Sample: In0.2Ga0.8Se. Known ML-estimated band-gap energy: 1.9 electron-volts.
Sample: Se0.68Te0.32. Known ML-estimated band-gap energy: 1.1 electron-volts.
Sample: Al2SrSiS6. Known ML-estimated band-gap energy: 4.0 electron-volts.
Sample: CsHf0.1W1.9O6. Known ML-estimated band-gap energy: 3.9 electron-volts.
Sample: AlAs4K3Sr3. Known ML-estimated band-gap energy: 0.8 electron-volts.
Sample: Na2ZnSnS4. Known ML-estimated band-gap energy: 2.6 electron-volts.
Sample: BaLaAgS3. Known ML-estimated band-gap energy: 2.7 electron-volts.
Sample: Bi2Zn3S6. Known ML-estimated band-gap energy: 1.9 electron-volts.